Y3Hf3Zn4Pd19 [Immm] by ML-DFT-r2SCAN → ω_p 3.28 eV
Hf3Zr3Ti10Ni2 [P4mm] by ML-DFT-r2SCAN → ω_p 2.81 eV
Cs2Zn3In [Pmma] by ML-r2SCAN, from the Fermi surface → average Drude plasma frequency 2.71 eV
Mg2GaO4 [I4/mmm] by ML-DFT-r2SCAN → ω_p 2.38 eV
Ca8AgSc2 [C2/m] by ML-DFT-r2SCAN → ω_p 1.79 eV
NbMn5 [P6/mmm] by ML-r2SCAN, from the Fermi surface → average Drude plasma frequency 2.10 eV
RuNiP [Pnma] by ML-DFT-r2SCAN → ω_p 3.13 eV
La6Ag5Zn [Immm] by ML-DFT-r2SCAN → ω_p 3.69 eV
Er3Mg2Co12As3P2 [R3m] by ML-DFT-r2SCAN → ω_p 1.59 eV
Sc6Mg2N [Fm-3m] by ML-DFT-r2SCAN → ω_p 2.00 eV
Sc4CPS2 [I4/mmm] by ML-DFT-r2SCAN → intraband plasma energy at the r2SCAN level 3.70 eV
MnIn4GeS8 [R3m] by ML-r2SCAN+rVV10 → ω_p 1.15 eV
Mn5Ga8Fe2Co5 [R-3m] by ML-DFT-r2SCAN → ω_p 3.61 eV
Mg3Pd2Ga9 [Immm] by ML-DFT-r2SCAN → ω_p 5.10 eV
ZnAu [Cm] by ML-DFT-r2SCAN → ω_p 8.06 eV
Cr2AsSe6 [F-43m] by ML-r2SCAN+rVV10 → ω_p 1.99 eV